Formula; Symmetry; System; Theory; Ionisation energy [eV]
(010) orthorhombic SrP6N12H4 surface; Cmce, no. 64; -; ML-r²SCAN+rVV10; 5.3
(111) orthorhombic InNa5S4 surface; Pbca, no. 61; -; ML-r²SCAN+rVV10; 4.0
(110) triclinic CdCa2Cs3I9 surface; P1, no. 1; -; ML-r2SCAN; 6.1
(001) monoclinic ZrTl2S3 surface; P2_1/m, no. 11; -; ML-r²SCAN+rVV10; 4.5
Mo3SeF24; Immm; (101) surface; ML-r²SCAN+rVV10; 10.1
(010) monoclinic HgCaSi2O6 surface; C2/c, no. 15; -; ML-r2SCAN; 7.0
(101) tetragonal In4La4SeSO10 surface; P-42_1m, no. 113; -; ML-r2SCAN; 4.7
(101) tetragonal ordered Mg1.5Cd0.5ZnAs2 surface; P4_2mc, no. 105; -; ML-r2SCAN; 4.3
(100) tetragonal In5Tl4LiSe10 surface; I4/m, no. 87; -; ML-r²SCAN+rVV10; 5.9
(20-1) triclinic Ga11O12 surface; P-1, no. 2; -; ML-r²SCAN+U; 6.0
NaBa3Al2InAs2O5; I-4m2; (116) surface; ML-r2SCAN; 3.4
(110) orthorhombic MnCaSrS3 surface; Cmcm, no. 63; -; ML-r²SCAN+rVV10; 4.5
(010) orthorhombic Ti2AuAgO4 surface; Pbcm, no. 57; -; ML-r²SCAN+rVV10; 5.2
(21-34) rhombohedral VCdO3 surface; R-3, no. 148; -; ML-r2SCAN; 4.7
(131) orthorhombic ZnCuF4 surface; Cmmm, no. 65; -; ML-r2SCAN; 7.2
(010) orthorhombic HgYCsSe3 surface; Cmcm, no. 63; -; ML-r2SCAN; 3.0
(010) triclinic Mo2Zn2TiY2O13 surface; P-1, no. 2; -; ML-r2SCAN; 7.3
(001) monoclinic TcTi2O6 surface; P2_1/c, no. 14; -; ML-r2SCAN; 6.0
ZnBe2Si3N6; C222; (010) surface; ML-r2SCAN; 5.9
(011) orthorhombic YNa5S4 surface; Immm, no. 71; -; ML-r2SCAN; 4.2
(100) orthorhombic PtKCs surface; Pnma, no. 62; -; ML-r²SCAN+rVV10; 2.3
(110) cubic Ga26ZnSiP26 surface; F-43m, no. 216; -; ML-r²SCAN+rVV10; 5.3
Pt2HfO6; P-31m; (0001) surface; ML-r2SCAN; 6.8
(010) monoclinic OsLi3H7 surface; Cm, no. 8; -; ML-r²SCAN+rVV10; 5.2